Estimates, from a fitted model

# ML-estimated highest phonon frequency ω_max [cm⁻¹]; ML-estimated thermal conductivity [W/(cm K)]; ML-estimated θ_D [K]; ML-estimated enthalpy of formation ΔH_f [eV per atom]
SiNiO3 = 1001 0.071 660 -2.4
ZnS0.1Se0.9 = 284 0.063 280 -0.9
Hf2Mo2C3 = 708 0.202 480 -0.67
K2N3 = 1956 0.0252 290 -0.14
B2CsO = 1907 0.0280 220 -1.3
LiC3 = 2033 0.239 570 0.05
NdPSe = 342 0.0196 300 -1.6
TiSi0.97Ge0.03 = 466 0.152 660 -0.78
CsTa3Bi2O11 = 882 0.0140 340 -2.5
CdZr0.82Ti0.18O3 = 722 0.0209 450 -2.7
InHf3N2 = 534 0.101 350 -1.4
NaLa4InS8 = 358 0.0102 270 -2.1
AlBS3 = 916 0.0412 400 -0.9
ZnP2O4 [#14] = 1081 0.0251 350 -2.0
AgYO2 = 599 0.067 300 -2.5
RbAu0.95Al0.05Cl4 = 403 0.0074 120 -1.1
CaTaGe = 243 0.095 270 -0.48
Y6PbBr10 = 235 0.0073 180 -1.9
Rh2(SeO4)3 = 913 0.064 360 -0.75
Zn0.68Cd2.32P2 = 309 0.0225 240 -0.24
Ag3TaO8 = 785 0.051 290 -0.8
Ca2VCo3O11 = 831 0.0286 420 -1.9
Cs4W21S25 = 445 0.0257 200 -0.76
GdIrGe = 245 0.0479 280 -0.9